Values estimated by a neural network for known or invented materials (not simulated directly)

Q: What does ML-HSE06 on a learned potential's paths give for vacancy-mediated strontium self-diffusion in Sr2In2S5 (P-3m1, #164) (ion charge: 2, path: the easiest)?
A: The migration barrier Em is 1.03 eV.

Q: What does ML-r2SCAN on a learned potential's paths give for B migration by the vacancy mechanism in V4NiB4 (Immm) (path: the easiest)?
A: The migration barrier Em is 1.83 eV.

Q: What does ML-r2SCAN+U on a learned potential's paths give for diffusion of interstitial oxygen in Ni2CoMoO6 (P-1, #2) (ion charge: 2, path: the easiest)?
A: The migration barrier Em is 0.76 eV.

Q: What does ML-r2SCAN on a learned potential's paths give for vacancy-mediated oxygen self-diffusion in TiZr3O8 (P-1, #2) (ion charge: -2, path: the easiest)?
A: The migration barrier Em is 0.77 eV.